{"formula": "Fr2KV3F12", "sg": "R-3", "xc": "ML-r²SCAN+U", "electron effective mass [electron masses]": 36}
{"formula": "Sr10Mn3FeSi2O21", "sg": "R-3m", "xc": "ML-r²SCAN+U", "electron effective mass [electron masses]": 4.6}
{"formula": "RbSbO3", "sg": "P-1", "xc": "ML-r²SCAN", "electron effective mass [electron masses]": 0.47}
{"formula": "AlTa2O6", "sg": "P2_1/c", "xc": "ML-r²SCAN", "electron effective mass [electron masses]": 2.47}
{"formula": "Cs2KLuAs2", "sg": "Ibam", "xc": "ML-r²SCAN+rVV10", "electron effective mass [electron masses]": 0.37}
{"formula": "GeNb2O6", "sg": "C2/c", "xc": "ML-r²SCAN", "electron effective mass [electron masses]": 2.23}
{"formula": "C12H16Ni2O4Te", "sg": "C2", "xc": "ML-r²SCAN+rVV10", "electron effective mass [electron masses]": 10.2}
{"formula": "LiRaAsO4", "sg": "Pna21", "xc": "ML-r²SCAN", "electron effective mass [electron masses]": 0.46}
{"formula": "C8H13NO2", "sg": "P2_1", "xc": "ML-r²SCAN+rVV10", "electron effective mass [electron masses]": 5.8}
{"formula": "TcHICl6", "sg": "P1", "xc": "ML-r²SCAN+rVV10", "electron effective mass [electron masses]": 15.0}
{"formula": "TlAu2(SeO4)4", "sg": "P-1", "xc": "ML-r²SCAN", "electron effective mass [electron masses]": 4.5}
{"formula": "LiAgTe", "sg": "P-1", "xc": "ML-r²SCAN", "electron effective mass [electron masses]": 0.192}